Estimated by a model fitted to DFT

formula	case	functional	equilibrium binding energy at the valence band's top [eV]
4H-SiC	nearest-neighbor pair of an extra, interstitial oxygen atom and palladium in place of one carbon atom	ML-HSE06	1.06